Every entry in this file is a machine-learned estimate of what the listed functional would return, not a calculated or measured result. Some random noise has been added.

With exchange and correlation described by estimated HSE06 hybrid DFT, the binding energy (positive if they attract) (between neutral defects) for Cr on In's site next to interstitial Cr in CuAu-I ordered InGaAs2 (P-4m2, an ordered alloy) is 1.51 eV.
In this work, the binding energy (positive if they attract) (between neutral defects) for the Be-Li pair (Be$_\text{Si}$–Li$_\text{i}$) in 4H-silicon carbide at the estimated HSE06 hybrid DFT level is about 3.4 eV.
Estimated association energy (positive if bound) for neutral pair from neutral constituents for F$_{\mathrm{O}}$–Cu$_{\mathrm{Ga}}$ in beta-gallium(III) oxide (C2/m, #12) (estimated HSE06 hybrid DFT): 3.4 eV.
The estimated HSE06 hybrid DFT number for the binding energy (positive if they attract) (between neutral defects) of the Ru-Cl pair (Ru_i–Cl_i) in cubic indium oxide is 2.8 eV.
As for an O–Li defect pair (O_i–Li_i) in zinc-blende gallium arsenide, the association energy for neutral defects (> 0 is attractive) with estimated HSE06 hybrid DFT comes out at 0.9 eV.
Evaluating the pairing energy for neutral defects (energy released on pairing) for the (V_W–Ta_i) defect complex in 2H-WS2 (P6_3/mmc) with estimated HSE06 hybrid DFT gives about 6.84 eV.
At the estimated HSE06 hybrid DFT level, the Eb for neutral defects (energy cost of separating the pair) for the nitrogen-sulfur pair (N_i–S_O) in quartz (SiO2) (No. 154) is about 0.9 eV.
Estimated HSE06 hybrid DFT puts the association energy for neutral pair from neutral constituents (energy released on pairing) for a complex of indium-site bismuth and manganese at an interstitial site (Bi<sub>In</sub>–Mn<sub>i</sub>) in CuAu-I ordered InGaAs<sub>2</sub> (P-4m2, no. 115, alloy in an ordered configuration) at 0.2 eV.
The complex binding energy for neutral pair from neutral constituents (positive if bound) for a pair made of a S dopant on an O site and a F dopant on an O site in cubic In2O3, according to estimated HSE06 hybrid DFT, is about -0.4 eV.
In the case of a N_O-Te_O pair in cuprite (red copper oxide), the binding energy for neutral pair from neutral constituents (energy cost of separating the pair) from estimated HSE06 hybrid DFT is 0.3 eV.
This section concerns a Sb–Bi defect pair (Sb(O)–Bi(O)) in sinoite (Si₂N₂O), whose binding energy (positive if they attract) (between neutral defects) in estimated HSE06 hybrid DFT is -0.1 eV.
Note on the complex formed by a sodium interstitial and a nitrogen atom occupying a tellurium lattice site (Na_{i}–N_{Te}) in zinc telluride (ZnTe): association energy for neutral defects (positive = bound) with estimated HSE06 hybrid DFT is 2.2 eV.
According to estimated HSE06 hybrid DFT, the binding energy for neutral defects (energy released on pairing) for a defect pair of a Pt-for-Ce substitution and an In-for-Ce substitution in ceria (CeO$_2$) (Fm-3m, no. 225) equals about 0.4 eV.
If estimated HSE06 hybrid DFT is used for a Br_O-Te_O pair in wurtzite BeO (P63mc), the resulting complex binding energy (neutral pair from neutral constituents, isolated defects minus complex) is -1.3 eV.
For the association energy for neutral pair from neutral constituents (> 0 is attractive) of the Si-Cr pair (Si_O–Cr_Sr) in antiferrodistortive strontium titanate, estimated HSE06 hybrid DFT yields 4.46 eV.
Estimated HSE06 hybrid DFT | the N_O–Feᵢ center in cassiterite (O₂Sn) | E_bind for neutral pair from neutral constituents (isolated defects minus complex) | 3.2 eV
According to estimated HSE06 hybrid DFT, the association energy for neutral pair from neutral constituents (positive if bound) for a hydrogen-for-oxygen substitution complexed with a titanium interstitial in wurtzite OZn (P6₃mc, no. 186) equals 0.9 eV.
